Rough figures, taken from calculations and perturbed at random

beta-Ga2O3 [C2/m], F on O's site next to N on O's site by approximate HSE06 -> transition level above valence band (+1/0) 1.98 eV